Estimated by a model fitted to DFT

When Pm-3m VIr3(100) on P63/mmc Ti2GaN(0001) is calculated with ML-predicted r2SCAN+rVV10, the work per unit area to separate the interface into two free surfaces is 6.7 J/m^2.
We ran ML-predicted r2SCAN+rVV10 on Rb2Te (111) with a LiCl (100) overlayer and found that its work per unit area to separate the interface into two free surfaces is 0.2 J/m^2.
When the Al3Sc (111)–FeSi-structured CoSi (110) interface is calculated with ML-predicted r2SCAN+rVV10 (remark: this method has passed no lab check, and failed one on pairs that react), the reversible work per unit area to separate the interface into two free surfaces is 2.62 J/m^2.
When P4/mmm MnPt(001) on Cmc21 Bi2GeO5(100) is calculated with ML-predicted r2SCAN+rVV10 (remark: this method failed a lab check: work of separation), the work per unit area to separate the interface into two free surfaces is 2.47 J/m^2.
When the Sr (001)–CrB-structured VB (111) interface is calculated with ML-predicted r2SCAN+rVV10 (remark: this method has passed no lab check, and failed one on pairs that react), the reversible work per unit area to separate the interface into two free surfaces is 2.01 J/m^2.
We ran ML-predicted r2SCAN+rVV10 on Pm-3m ScAl3(110) on Pbcn V2C(110) and found that its work per unit area to separate the interface into two free surfaces is 4.31 J/m^2.
When RhTe (10-11) with a Pt2Si (101) overlayer is calculated with ML-predicted r2SCAN+rVV10, the work per unit area to separate the interface into two free surfaces is 2.43 J/m^2.
When cubic ZnS (110) with a MgSiAs2 (100) overlayer is calculated with ML-predicted r2SCAN+rVV10, the work per unit area to separate the interface into two free surfaces is 0.7 J/m^2.
We ran ML-predicted r2SCAN+rVV10 on the NiAl (110)–SiC (110) (zinc blende type) interface (remark: this method failed its lab check) and found that its reversible work per unit area to separate the interface into two free surfaces is 2.85 J/m^2.
We ran ML-predicted r2SCAN+rVV10 on Si3Ge (110) [diamond structure (100)] with an AlInP2 (001) [zincblende (100)] overlayer and found that its work per unit area to separate the interface into two free surfaces is 3.12 J/m^2.
We ran ML-predicted r2SCAN+rVV10 on AgCd2GaS4 (010) with a Cs2S3 (110) overlayer and found that its work per unit area to separate the interface into two free surfaces is 0.49 J/m^2.
When LaOS (111) with a Ni3Sn4 (20-1) overlayer is calculated with ML-predicted r2SCAN+rVV10 (remark: this method failed a lab check: work of separation), the work per unit area to separate the interface into two free surfaces is 1.34 J/m^2.